# Surrogate-model predictions for real and hypothetical materials

We ran an ML model of a dielectric-dependent hybrid with spin–orbit coupling on the β-Al0.75In0.25GaO3–β-Al1.5In0.25Ga0.25O3 heterointerface, coherently strained to (010)-oriented β-Al0.25In0.5Ga1.25O3 (remark: this method failed a lab check) and found that its hole barrier from β-Al0.75In0.25GaO3 into β-Al1.5In0.25Ga0.25O3 is 0.2 eV.

We ran ML-r2SCAN+rVV10 on K2Sr2Tl4In8Te4S11 (space group P-1) and found that its estimated VBM–CBM gap is 1.4 eV.